## film of cubic CaS(100) on cubic SnF3(100)
ML-r2SCAN+rVV10 results
remark: this method failed a lab check
work of separation: 0.71 J/m2

## film of cubic BaS(100) on tetragonal BaO2(001)
ML-r2SCAN+rVV10 results
remark: this method failed a lab check
work of separation: 0.50 J/m2